Surrogate-model predictions

estimated hybrid DFT (HSE06) predicts that a vacancy–As defect pair (Vac$_{O}$–As$_{Hf}$) in m-HfO$_{2}$ (remark: shallow levels aren't counted) has a transition level above valence band (+1/0) of 3.83 eV. ML-estimated hybrid DFT (HSE06) gives a Na–As defect pair (Na$_{Si}$–As$_{Si}$) in α-quartz SiO$_{2}$ (remark: shallow levels aren't counted) a transition level above valence band (+2/+1) of 0.52 eV. ML-hybrid DFT (HSE06) predicts that a K–Br defect pair (K$_{C}$–Br$_{Si}$) in 4H-SiC (remark: shallow levels aren't counted) has a transition level above valence band (-1/-2) of 2.42 eV. ML-estimated hybrid DFT (HSE06) gives a C–Zr defect pair (C$_{i}$–Zr$_{Si}$) in hafnon (HfSiO$_{4}$) (remark: shallow levels aren't counted) a transition level above valence band (0/-1) of 4.41 eV. ML-hybrid DFT (HSE06) predicts that a N–I defect pair (N$_{Si}$–I$_{Si}$) in c-Si (remark: shallow levels aren't counted) has a transition level above valence band (+1/0) of 0.98 eV.